This document contains no calculations or measurements, only machine-learned estimates of what each named method would give. Some random noise has been added.

The estimated HSE06 hybrid DFT functional places the E_bind (neutral pair from neutral constituents, positive = bound) for the Wᵢ-Sr_{Si} associate in zincblende SiGe (an ordered alloy) at 2.14 eV.
Evaluating the interfacial work of separation for the TiAl(101)-on-La2SiO5(-101) (X1 oxyorthosilicate structure) interface carrying 12.4 atoms/nm² of O (remark: not checked against measurements) with estimated r2SCAN meta-GGA gives about 1.0 J/m^2.
In estimated HSE06 hybrid DFT, the binding energy (positive if they attract) (between neutral defects) associated with the vacancy–Ti complex (Vac_Zn–Ti_i) in indium gallium zinc oxide InGaZnO4 (#10, ordered alloy) is 8.86 eV.
If estimated r2SCAN meta-GGA is used for a single Se atom replacing Si at the interface that SiGe(110) forms with TiAl (L10) (remark: an idealized interface), the resulting segregation energy (final minus initial energy as the dopant leaves the semiconductor interior for the best interface site) is -2.3 eV.
The binding energy E_b for neutral pair from neutral constituents (positive if bound) for the Crᵢ–Hᵢ center in Si, according to estimated HSE06 hybrid DFT, is 1.06 eV.
Our estimated HSE06 hybrid DFT estimate of the E_b (neutral pair from neutral constituents, positive means attraction) for Pt on Ce's site next to interstitial Mo in ceria (CeO2) (Fm-3m) is 3.2 eV.
Note on an interface holding 3.8 atoms/nm² of C between Al(001) and MgO(001) (rock salt structure) (remark: this method failed a lab check: a work of adhesion's change between two substrates): film-substrate work of separation (including relaxation, with the impurity remaining on the surface where it is more stable) with estimated r2SCAN+rVV10 is 0.8 J/m^2.
Method: estimated HSE06 hybrid DFT; property: defect-defect binding energy; structure: the first-neighbour pair formed by the Mn_W substitutional defect and the S vacancy in monolayer WS2 (remark: all defects neutral); value: 1.57 eV.
